These calculated values have been blurred a little, so none is exact.

With the approximate HSE functional, the pairing energy for Fermi level at the host's own trapped hole's level (positive if bound) for the fluorine-tungsten pair (F_O–W_Hf) in monoclinic HfZrO4 (Pc, ordered alloy) works out to -0.63 eV.
Method: approximate r²SCAN; property: free energy of grain boundary segregation; structure: Br in Au at 600 K; value: about -0.61 eV.
The approximate HSE data give the pairing energy for Ga_Ge^- + Ga_Ge^0 → (Ga_Ge-Ga_Ge)^- (positive if bound) for the gallium-gallium pair (Ga_Ge–Ga_Ge) in rutile GeO2 as about 0.12 eV.
When In for Si in plane 1 (site 2, with 3 Co and 4 Si as neighbours) at a contact of amorphous Co0.50Si0.50 on Si, sample 1 is treated with approximate HSE06 + SOC, the segregation energy ΔE_seg vs. bulk is -0.9 eV.
In the case of a vacancy of Al next to a vacancy of N in wurtzite AlN (P63mc), the (0/−) thermodynamic transition level above the valence band edge from approximate HSE is about 2.29 eV.
With exchange and correlation described by approximate r²SCAN, the binding energy between a solute atom and a vacancy (positive if favourable) for migration of the Co_Ru–Va_Ru pair in Ru is 0.1 eV.
At the approximate r²SCAN level, the ΔE_seg (deepest site) for the Au(Sr) alloy at 600 K is -1.29 eV.
Note on the lanthanum-vacancy pair (La_Hf–Va_O) in ferroelectric orthorhombic HfO2: (−/3−) thermodynamic transition level above the valence band edge with approximate PBE0 is 5.30 eV.
For the Al0.25Ga0.75As/GaAs(001) heterojunction with an interfacial Cl interstitial (1.56×10¹⁴ cm⁻²), the energy to transfer the dopant from the Al0.25Ga0.75As interior to the interface at the approximate HSE level of theory is 0.04 eV.
When ZrGeO4(001) grown on BAs(100) is treated with approximate r²SCAN+rVV10 with HSE06 band edges, the conduction band offset (ZrGeO4 relative to BAs) is about -0.6 eV.
